Estimates, from a fitted model

Each compound, then its ML-estimated hardness [GPa]
Mo0.92W0.08N0.86 (Fm-3m, no. 225), 24
Mn3Ge2, 6.2
Pd0.96Os0.02Bi0.969Sb0.051Ag0.03Se0.94S0.02, 2.8
Ce0.83Pr0.17Ge2Au2.2, 3.0
Gd3Sn2Pd2, 3.5
CaNbO4 (I41/a, no. 88), 5.1
Mn2Cu2C3, 7.4
NdRe4Si2, 10
Zr0.76V0.24C, 29
SbIr5, 5.1
C12V10S, 25
HfGaNb, 7.5
Cr2SiN, 8
FeGa2.83Al0.17, 6.2
Sc21Pd25, 2.7
VN0.19B0.81 (Cmcm, no. 63), 25
Ca5Co17Ge8, 7.0
CeBr4O12, 2.4
As4Fe2Mn, 4.3
R3 Ta0.01Ti0.05Nb1.94Fe0.06Pb0.95O6, 4.7
CdLuCuS3, 2.4
Rb7AsS6, 0.77
Mn2.6Pt0.4In (P-43m, no. 215), 4.1
Ti0.5Nb0.5C, 30
Zr0.2Ta0.8B2, 26
Ti0.2Ta0.8C, 27
DyO4, 3.7
La2FeRhO6, 10
AuSr2, 1.0
TaNbRuW, 7.6
Zn10SnGe8Rh5.4Pd12.6, 5.2
Na2AgBi, 0.9